* CaLaAl8Ir (P4mm): ML-r2SCAN heat of formation -0.50 eV atom⁻¹
* MnSbF2 (R-3m): ML-HSE06 predicted VBM–CBM gap 0.00 eV
* NaHg2 (P-62m), neutral Hg vacancy defect (Vac_{Hg}), Hg-rich conditions: ML-r2SCAN energy of formation 0.50 eV
* glassy Te44As29Ge17Se10: ML-r2SCAN+D3 (remark: a learned potential made the glass) formation energy per atom 0.07 eV atom⁻¹
* InGa2Sb3 (Cc), Mg atom occupying an In lattice site (Mg_{In}), growth conditions giving the lowest defect formation energy: ML-r2SCAN+rVV10 with HSE06 band edges (remark: further charges may be stable) defect formation energy at mid-gap 0.27 eV
* Cs4Re2O9 (P4/n): ML-r2SCAN (remark: without LO-TO splitting) highest-frequency Γ mode without LO–TO splitting 938 cm-1
* Na3Ce2YS6 (P-1): ML-r2SCAN+rVV10 orientation-averaged linear expansion coefficient α(300 K) 16.2 ppm/K
* TaRu/GaN(0001) Schottky junction: ML-r2SCAN with HSE06 band edges (remark: this method failed a lab check) n-type Schottky barrier height 0.80 eV
* CaFe2Si2 (I4/mmm), (0 0 1) facet: ML-r2SCAN WF 2.09 eV
* BaAg2SnSeS3 (P1), K on Ba's site, in the growth that favours it most: ML-r2SCAN+rVV10 with HSE06 band edges (remark: further charges may be stable) defect formation energy at mid-gap -0.60 eV
* AlTiO3 (P-31m), (10-10) facet, from the bulk band edges: ML-r2SCAN ionization potential (IP) 3.85 eV
* Tl8HgS4 (R-3m): ML-HSE06 predicted VBM–CBM gap 0.18 eV